Surrogate-model predictions

Formula, Symmetry, System, Method, Remark, Result
wurtzite GaN, -, complex of a Ga atom at an interstitial site and interstitial O, ML-estimated HSE06, shallow levels aren't counted, +3/+1 ionization level above the VBM 1.21 eV
Sc2O3, Ia-3, "B hopping via vacancies, bixbyite, on Sc's site, paired with a vacancy of Sc, charge -3", ML-estimated r2SCAN, -, kinetic barrier to long-range diffusion 2.11 eV
ZnTe, -, "S_Te with a neighbouring V_Te with charge -2, zinc-blende", ML-predicted HSE06, -, long-range migration barrier 2.19 eV
orthorhombic Si2N2O, -, substitutional Ca on the Si site adjacent to an extra Li atom between lattice sites, surrogate HSE06, -, binding energy evaluated at mid-gap 2.25 eV